Properties predicted by machine learning (not first-principles results):

We ran ML-r2SCAN meta-GGA on the amorphous hafnium silicate/CoSc interface (remark: a learned potential made the glass; this method failed a lab check) and found that its gate electrode EWF is 3.74 eV.
We ran ML-r2SCAN meta-GGA on CaSc2Au2 in P4/mbm and found that its ΔEf is -0.67 eV atom⁻¹.
When amorphous Si70Sc20Ti10 oxynitride with 36% N is calculated with an ML model of a learned potential, the mass per unit volume is 2.92 g/cm³.
When Pnma strontium zinc oxide (001) with a P3̄m1 hafnium disulfide (0001) overlayer is calculated with ML-r²SCAN+rVV10 with HSE06 band edges, the valence-band offset (HfS₂ minus SrZnO₂) is 0.02 eV.
When the (101) surface of orthorhombic InTa₂Te₄ in Imm2, #44 is calculated with ML-r²SCAN+rVV10, the work function Φ is 4.48 eV.
When ZnScNb2N5 in C2/m is calculated with ML-DD-RSH-CAM with spin-orbit coupling, the predicted VBM–CBM gap is 1.72 eV.
We ran ML-r2SCAN meta-GGA on the (210) surface of cubic NbNiGe in F4̄3m, #216 and found that its work function Φ is 4.38 eV.
We ran ML-r²SCAN+rVV10 on Ba4AuSbTe2 in P4/mmm and found that its ΔEf is -1.54 eV atom⁻¹.
When orthorhombic Sr₂Si₅N₈ in Pmn2₁, #31 is calculated with ML-r2SCAN meta-GGA, the static εr is 12.4.
When Fm-3m PtSn2(111) on P-3m1 Y2O2S(0001) is calculated with ML-r²SCAN+rVV10 (remark: this method failed a lab check), the work of separation (WoS) is 0.52 J m-2.
We ran ML-r²SCAN+rVV10 on cubic Sc₃GaP₄ in Pm3̄m, #221 and found that its compression modulus is 99 GPa.
We ran ML-r2SCAN meta-GGA on triclinic BaNdNiSnS₆ in P1, #1 and found that its high-frequency dielectric constant is 9.1.
When a nitrogen-on-titanium antisite in trigonal Al₈Ti₃N₁₂ in P31m, #157 is calculated with ML-HSE06 hybrid DFT (remark: further charges may be stable), the (+/0) thermodynamic transition level above the valence band edge is 1.13 eV.
We ran ML-r²SCAN+rVV10 on the (010) surface of orthorhombic Ag₂InAlTe₄ in Pmn2₁, #31 and found that its E_vac − E_VBM is 5.12 eV.
We ran ML-r²SCAN+rVV10 on Mg/S site exchange in cubic MgS in F4̄3m, #216 (charge: 0) and found that its ΔE for site exchange of a nearby atom pair is 9.21 eV.
We ran ML-r2SCAN meta-GGA on the (114) surface of Ba2BiP4 in I4/mmm and found that its specific surface energy is 0.38 J m-2.